Surrogate-model predictions for known or invented materials:

ML-r2SCAN+rVV10 predicts that a-As11Sb22P12Se55 (at.%) (remark: a learned potential made the glass) has a mass density of 4.68 g cm⁻³. ML-HSE06 predicts that the (100) face of Ba2Mn2Nb2O11 (P21/m, No. 11) (from the bulk band edges) has an IP of 5.37 eV.